# Output of a DFT surrogate for possibly hypothetical materials (not first-principles results)

We ran ML-RPBE on the (2-1-12) surface of YTiSbO6 in P312 and found that its DFT-RPBE CO adsorption energy is -0.46 eV.

We ran ML-RPBE on the (001) surface of TiNb2Mo5 in I4/mmm and found that its carbon adsorption energy calculated with the RPBE functional is 0.59 eV.